Output of a DFT surrogate (not first-principles results).

In5SnBSe2S9 (space group Cc) by ML-r2SCAN+rVV10 shifted to the HSE06 gap => direct optical absorption onset E_onset at 1 μm⁻¹ 2.14 eV
Ni3Si (space group I-4) by ML-DFT (r2SCAN) => N(E_F) 0.645 per eV per atom
Ba2LuO3I (space group Pc) by ML-r2SCAN shifted to the HSE06 gap+SOC => estimated E_onset − E_g 0.448 eV
MgAg2Te4Pd27 (space group P4/mmm) by ML-DFT (r2SCAN) => product of electrical resistivity ρ and carrier mean free path λ 18.7 ×10⁻¹⁶ Ω m²
CdSiN2 (space group I-42d) by ML-DFT (r2SCAN) => largest squared thickness coupling factor 1.05 %
Sr2FeIr4Pd3 (space group P-4m2) by ML-DFT (r2SCAN) => ΔH_f (incl. SOC) -0.22 eV per atom
Ge2PdAl12 (space group P4/mmm) by ML-DFT (r2SCAN) => hyperbolic bandwidth 0.000 eV
Nb6MgAs2 (space group P-62m) by ML-DFT (r2SCAN) => lowest volume plasmon energy E_p 20.1 eV